## Y2Mo4O15 [P21/c], F on O's site
ML-HSE06 results
remark: further charges may be stable
(+1/0) thermodynamic transition level above the valence band edge: 3.90 eV

## K2SiSe3 [P-1, #2], selenium vacancy defect (Vac_Se)
ML-r2SCAN+rVV10 with HSE06 band edges results
remark: further charges may be stable
(+1/0) thermodynamic transition level above the valence band edge: 0.93 eV

## MgV2O6 [Pbcn], Mo on V's site
ML-DD-RSH-CAM results
remark: further charges may be stable
(+1/0) thermodynamic transition level above the valence band edge: 2.52 eV

## HgCu2SiSeS3 [Cm, #8], calcium replacing mercury (Ca_Hg)
ML-HSE06 results
remark: further charges may be stable
(+1/0) thermodynamic transition level above the valence band edge: 0.01 eV

## RhNa2RbH6 [P-3m1, #164], lanthanum replacing rubidium (La_Rb)
ML-HSE06 results
remark: further charges may be stable
(+1/0) thermodynamic transition level above the valence band edge: 3.86 eV

## Hf3SiTe6Se2 [I-42m, #121], hafnium self-interstitial (Hf_i)
ML-r2SCAN with HSE06 band edges results
remark: further charges may be stable
(+1/0) thermodynamic transition level above the valence band edge: 0.78 eV

## Sr2Bi2O7 [Imma], Bi on Sr's site
ML-DD-RSH-CAM results
remark: further charges may be stable
(+1/0) thermodynamic transition level above the valence band edge: 2.64 eV

## ZrZnP2 [I-42d, #122], phosphorus-on-zinc antisite defect (P_Zn)
ML-HSE06 results
remark: further charges may be stable
(+1/0) thermodynamic transition level above the valence band edge: 1.17 eV

## Sc3Li2RbO6 [R3m, #160], lithium-on-scandium antisite defect (Li_Sc)
ML-r2SCAN with HSE06 band edges results
remark: further charges may be stable
(+1/0) thermodynamic transition level above the valence band edge: 0.82 eV

## Zn2TaN3 [Cmc21], W on Ta's site
ML-r2SCAN with HSE06 band edges results
remark: further charges may be stable
(+1/0) thermodynamic transition level above the valence band edge: 2.77 eV

## Ge2WO5 [P21/c], Mn on Ge's site
ML-r2SCAN with HSE06 band edges results
remark: further charges may be stable
(+1/0) thermodynamic transition level above the valence band edge: 1.02 eV

## CdSb2Se4 [C2/m, #12], selenium vacancy defect (Vac_Se)
ML-HSE06 results
remark: further charges may be stable
(+1/0) thermodynamic transition level above the valence band edge: 0.78 eV

## InTaO4 [P2/c], W on Ta's site
ML-HSE06 results
remark: further charges may be stable
(+1/0) thermodynamic transition level above the valence band edge: 3.94 eV

## CdZn2S3 [Fdd2], Li on Zn's site
ML-DD-RSH-CAM results
remark: further charges may be stable
(+1/0) thermodynamic transition level above the valence band edge: 0.35 eV

## Sn2MgO5 [Cmcm, #63], erbium replacing magnesium (Er_Mg)
ML-r2SCAN with HSE06 band edges results
remark: further charges may be stable; 4f levels left out
(+1/0) thermodynamic transition level above the valence band edge: 3.56 eV

## CdCeAsN [P4/nmm, #129], nitrogen vacancy defect (Vac_N)
ML-DD-RSH-CAM results
remark: further charges may be stable
(+1/0) thermodynamic transition level above the valence band edge: 0.72 eV

## CaHfO3 (calcium hafnate) [Pnma, #62], nitrogen replacing oxygen (N_O)
ML-r2SCAN with HSE06 band edges results
remark: further charges may be stable
(+1/0) thermodynamic transition level above the valence band edge: 1.85 eV

## Li2SiO3 (lithium metasilicate) [C2/m, #12], silicon self-interstitial (Si_i)
ML-DD-RSH-CAM results
remark: further charges may be stable
(+1/0) thermodynamic transition level above the valence band edge: 7.01 eV

## Bi2Pt2S7 [C2/m], Mn on Pt's site
ML-r2SCAN with HSE06 band edges results
remark: further charges may be stable
(+1/0) thermodynamic transition level above the valence band edge: 0.29 eV

## HfNaKTe3 [C2/m, #12], tellurium self-interstitial (Te_i)
ML-r2SCAN+rVV10 with HSE06 band edges results
remark: further charges may be stable
(+1/0) thermodynamic transition level above the valence band edge: 0.23 eV

## Bi2O3 (bismuth(III) oxide) [Fdd2, #43], nitrogen replacing oxygen (N_O)
ML-HSE06 results
remark: further charges may be stable
(+1/0) thermodynamic transition level above the valence band edge: 0.82 eV

## Na5Nd4Si4O16F [I-4], Zr on Nd's site
ML-r2SCAN with HSE06 band edges results
remark: further charges may be stable; 4f levels left out
(+1/0) thermodynamic transition level above the valence band edge: 5.30 eV

## ordered Sr0.25Ca0.75Mg2P2 [P-1, #2], phosphorus vacancy defect (Vac_P)
ML-HSE06 results
remark: further charges may be stable
(+1/0) thermodynamic transition level above the valence band edge: 1.94 eV

## Na3TaS4 [P-43m], interstitial Na
ML-HSE06 results
remark: further charges may be stable
(+1/0) thermodynamic transition level above the valence band edge: 3.51 eV